## Pt with F in solid solution (400 K)
ML-r2SCAN meta-GGA results
Gibbs free energy of grain boundary segregation: -0.70 eV

## I4/mmm MoSi2(001) on Fm-3m CdF2(110), fit 3
ML-r²SCAN+rVV10 with HSE06 band edges results
remark: this method failed a lab check
electron Schottky barrier: 0.15 eV

## gold hafnium oxide (AuHfO₃) (Pmmm), (1 1 0) surface plane
ML-r2SCAN meta-GGA results
DFT-r2SCAN adsorption energy of atomic fluorine: 0.08 eV

## cubic NaSbO₃ (Fd-3m)
ML-r2SCAN meta-GGA results
ε_inf: 3.22

## a-SiO₂-B₂O₃-GeO₂-ZrO₂ (molar ratio 58.3:19:11.9:10.7)
ML-r²SCAN+rVV10 results
remark: a learned potential made the glass
formation energy per atom: -2.76 eV/atom

## C11H8FNO (P-1)
ML-r²SCAN+rVV10 results
hole effective mass: 8.2 mₑ

## Sc₄C₂BiSe (P-6m2)
ML-r2SCAN meta-GGA results
estimated E_g: 0.00 eV

## Sb₅AlGe₂ (I4/mcm)
ML-r2SCAN meta-GGA results
modulus of rigidity (G): 23.2 GPa

## BaRa3Ca2In4P8 (C2/c)
ML-r²SCAN and r²SCAN+rVV10 results
low-frequency dielectric constant: 20.5

## a-Se₅₆As₃₈Sb₆
ML-r²SCAN+D3 results
remark: a learned potential made the glass
estimated band gap (tail states excluded): 1.64 eV

## BaMnP₂S₈ (P-3), La_Ba
an ML model of the study of a defect (r²SCAN, against HSE06's band edges) results
remark: further charges may be stable
defect formation energy at mid-gap under the most favorable growth conditions: 0.44 eV

## zirconium titanium nitride (ZrTiN) (Pmmn), (1 0 0) surface plane
ML-r2SCAN meta-GGA results
workfunction: 3.43 eV

## SnI₂C₆F₂ (P2₁)
ML-r²SCAN+rVV10 results
electron effective mass: 0.81 mₑ

## C13H10Cl2O3S (P-1)
ML-r2SCAN meta-GGA results
modulus of rigidity (G): 4.65 GPa

## amorphous Ni oxynitride with 77% N
ML-r²SCAN+rVV10 results
remark: a learned potential made the glass
elastic modulus: 106 GPa

## titanium tin sulfide (TiSnS₃) (Pnma), V_S, at the defect's most favorable μ limit
ML-r²SCAN+rVV10 with HSE06 band edges results
remark: further charges may be stable
formation energy with the Fermi level at midgap: 0.98 eV

## a-TiO₂-Nb₂O₅-La₂O₃ (molar ratio 72.6:17.2:10.2)
ML-r²SCAN with HSE06's shift results
remark: a learned potential made the glass; this method failed a lab check
estimated Tauc gap: 4.16 eV

## RuGa/AlSb(110) contact
ML-r2SCAN meta-GGA results
areal energy density of the interface: 0.49 J m⁻²

## Pd(111)/Sr₂TiO₄(001) (K2NiF4 type) stack
ML-r²SCAN+rVV10 with HSE06 band edges results
electron Schottky barrier: 1.48 eV

## rubidium lanthanum zirconium oxide (Rb₂La₂Zr₃O₁₀) (P2₁/c)
ML-r²SCAN+U+rVV10 results
formation enthalpy: -3.48 eV/atom

## Y2O2Se (Immm)
ML-r2SCAN meta-GGA results
electron effective mass: 0.63 mₑ

## WS₂O₈ (P-1)
ML-r²SCAN+rVV10 results
estimated E_g: 0.82 eV

## ZnSe(100) with a SrS(100) overlayer
ML-r²SCAN+rVV10 results
remark: this method failed a lab check
work per unit area to separate the interface into two free surfaces: 0.75 J m⁻²

## junction between CdMgSe (Cd fraction 0.1875) and In₀.₄₃₇₅Ga₀.₅₆₂₅As₀.₇₅Sb₀.₂₅ (substrate: In₀.₆₂₅Al₀.₃₇₅As(001))
ML-HSE06+SOC results
remark: this method failed a lab check
barrier height for electrons going from Cd₀.₁₈₇₅Mg₀.₈₁₂₅Se to In₀.₄₃₇₅Ga₀.₅₆₂₅As₀.₇₅Sb₀.₂₅: -0.72 eV